A fitted model's guesses for known or invented materials (not calculations):

crystal & space group & theory & reflectance at 450 nm [%] \\
\hline
Ni$_2$Sn$_3$Sr$_3$ & C2/m, no. 12 & ML-r2SCAN & 43.3 \\
AuTaZr$_2$ & P4/mmm, no. 123 & ML-r2SCAN & 50.6 \\
F$_4$La$_3$Sc & P4/mmm, no. 123 & ML-r2SCAN & 39.6 \\
Co$_4$GaGe$_3$ & Pm, no. 6 & ML-r2SCAN & 42.1 \\
LaMg2Si2 & I4/mmm & ML-r2SCAN & 48.8 \\
Ru3Si & Fm-3m & ML-r2SCAN & 63.8 \\
Lu8PdZn2 & P21 & ML-r2SCAN & 51.3 \\
La4Mg3Co & P4/mmm & ML-r2SCAN & 55.9 \\
CsCl-type MnV & - & ML-r2SCAN & 49.0 \\
NiTa2Nb2 & C2/m & ML-r2SCAN & 54.8 \\
Ba4Pd2Ag5 & P2/m & ML-r2SCAN & 42.7 \\
Au6Ge2Sn & C2/m & ML-r2SCAN & 69.5 \\
Al$_4$LaRh & Pmma, no. 51 & ML-r2SCAN & 54.2 \\
Cd$_3$In$_6$Pt$_{15}$Zn$_2$Zr$_4$ & Cmmm, no. 65 & ML-r2SCAN & 51.6 \\
B$_2$Ga$_3$RuSc$_3$ & P-62m, no. 189 & ML-r2SCAN & 49.2 \\
Ge$_2$NNi$_6$ & Fm-3m, no. 225 & ML-r2SCAN & 43.3 \\
Co$_4$Ga$_3$ & I4/mmm, no. 139 & ML-r2SCAN & 46.9 \\
AgInSr$_2$ & P-1, no. 2 & ML-r2SCAN & 48.0 \\
MgTiZn$_4$ & P6/mmm, no. 191 & ML-r2SCAN & 50.0 \\
ScHfB4 & P6/mmm & ML-r2SCAN & 43.4 \\
As$_2$RhSc & P4/nmm, no. 129 & ML-r2SCAN & 54.5 \\
Al$_5$Ti$_2$Zn & Pbam, no. 55 & ML-r2SCAN & 49.2 \\
CaGaLa$_2$O & P4/mmm, no. 123 & ML-r2SCAN+rVV10 & 51.2 \\
Ca$_2$CuFe$_4$Ga$_3$ & P-4m2, no. 115 & ML-r2SCAN & 51.9 \\